hexagonal Ca2AlIr (0001) (P63/mmc) was studied in ML-RPBE, where its E_ads(N) from RPBE equals -0.39 eV.
The (100) surface of ScPdS (P213) was studied in an ML model of the study of adsorption in HSE06 (starting from r²SCAN's structures), where its ΔE_ads(OH) at the HSE06 level equals -1.23 eV.
Within ML-RPBE, monoclinic HfTi2Ga15FeNi2 (20-3) (Cm) is found to have a RPBE-calculated adsorption energy E_ads for OH of -0.79 eV.
Within ML-DFT (r2SCAN), tetragonal Ti4VAu3 (301) (I4/mmm) is found to have a hydrogen adsorption energy calculated with the r²SCAN functional of -1.08 eV.
tetragonal SrAl3Si (100) (I4mm) was studied in ML-RPBE, where its E_ads(O) from RPBE equals -1.85 eV.
monoclinic Sc8NiGe7As8 (20-1) (Cm) was studied in ML-DFT (r2SCAN), where its hydrogen adsorption energy calculated with the r²SCAN functional equals -0.21 eV.
cubic Cu2TiGa (111) (Fm-3m) was studied in ML-RPBE, where its RPBE-calculated adsorption energy E_ads for CO equals -1.46 eV.
Within ML-DFT (r2SCAN), the (110) surface of SrCu7O12 (Im-3) is found to have a ΔE_H2O* (r2SCAN) of -0.91 eV.
The (102) surface of ZrNiB2 (Pmc21) was studied in ML-RPBE, where its E_ads(N) from RPBE equals -1.33 eV.
monoclinic Pt4Ge2As3S3 (001) (P21) was studied in an ML model of the study of adsorption in HSE06 (starting from r²SCAN's structures), where its HSE06 ΔE_ads(H) equals -0.29 eV.
Within ML-DFT (r2SCAN), monoclinic MoIrPd2 (31-1) (C2/m) is found to have a ΔE_NH3* (r2SCAN) of -1.20 eV.
Within ML-RPBE, rhombohedral K2Hf(AcO3)2 (0001) (R-3m) is found to have an E_ads(S) from RPBE of 0.07 eV.
triclinic ordered Zr0.5Ti0.5O2 (01-1) (P1) was studied in an ML model of the study of adsorption in HSE06 (starting from r²SCAN's structures), where its ΔE_ads(OH) at the HSE06 level equals 1.69 eV.
Within an ML model of the study of adsorption in HSE06 (starting from r²SCAN's structures), orthorhombic Os3O8 (221) (Cmmm) is found to have a HSE06 ΔE_ads(H) of -1.40 eV.
The (001) surface of BaNiSb (C2/c) was studied in an ML model of the study of adsorption in HSE06 (starting from r²SCAN's structures), where its ΔE_ads(CO) at the HSE06 level equals -1.20 eV.
monoclinic C3H3N3O2 (10-2) (P21/c) was studied in ML-RPBE, where its E_ads(C) from RPBE equals 4.54 eV.
Within ML-RPBE, orthorhombic Co9Cd (111) (Cmmm) is found to have a RPBE-calculated adsorption energy E_ads for CH3 of 0.66 eV.
Within ML-DFT (r2SCAN), monoclinic Th4SiBi3 (001) (P2/c) is found to have a hydrogen adsorption energy calculated with the r²SCAN functional of -0.47 eV.
monoclinic Bi4ZnO9 (100) (P2/c) was studied in an ML model of the study of adsorption in HSE06 (starting from r²SCAN's structures), where its HSE06 ΔE_ads(F) equals 1.64 eV.
The (20-1) surface of Hf4Be3Sn8 (C2/m) was studied in an ML model of the study of adsorption in HSE06 (starting from r²SCAN's structures), where its HSE06 ΔE_ads(H) equals -0.35 eV.
hexagonal MnNi5 (10-10) (P-62m) was studied in ML-RPBE, where its E_ads(S) from RPBE equals -1.94 eV.
triclinic Ca3SnGe2(BO3)6 (100) (P-1) was studied in an ML model of the study of adsorption in HSE06 (starting from r²SCAN's structures), where its HSE06 ΔE_ads(H) equals 0.42 eV.
Within ML-RPBE, rhombohedral Sm3MnO8 (10-10) (R32) is found to have a RPBE-calculated adsorption energy E_ads for CO of -0.70 eV.
tetragonal GdAg2Sn5Te8 (100) (I4/mmm) was studied in ML-DFT (r2SCAN), where its nitrogen adsorption energy calculated with the r²SCAN functional equals 1.43 eV.